Estimates, from a fitted model

For each compound: ML-estimated volume per atom [Å³]; ML-estimated formation enthalpy [eV/atom]
NaZnH3N2, 11.2 -0.34
TaSe1.46Te0.54, 23 -0.78
Na3MgSi2ClO6, 14.1 -2.79
KAlBP2HO9, 11.1 -2.65
RbSbP2S6, 25 -0.59
LiH2C3BrO3, 12.3 -0.86
Cu6Cd3As4Se12, 23 -0.29
NaTeCo, 22 -0.47
CaMnH16Br4O8, 12.1 -1.21
Ba(AuO)2, 19.0 -1.27
LaMg4Ni3O12, 10.0 -2.10
Na6NiS4, 22 -1.11
Rb2TeO4, 19.5 -1.64
Zr4H4ON2Se, 11.7 -1.52
Rb3PScO8, 16.2 -2.16
F2K2N2O4Pd, 16.2 -1.15
YbCuSb, 22 -0.71
NaSmAs2H4CO7 (P21/c), 12.2 -1.61
ZnSeF, 17.5 -1.47
Nd3LaO6 (P-1), 16.1 -3.73
YbCd2Bi2, 29 -0.39
CeTm3Cd, 29 -0.19
CsZn4B3O9, 13.7 -2.24
ErGeFe2, 15.7 -0.45
CaH8N2OF6, 8.9 -1.66
Rb2TiO3, 18.7 -2.65
Rb2Si4MoSe12, 28 -0.71
TlB2BaCu2O7, 13.5 -1.99
Gd2TlNi2Sn3, 21 -0.57
CsCeP4O12, 15.0 -2.79
KCeCP2H2O7, 13.0 -2.29
Na3In3As4, 25 -0.44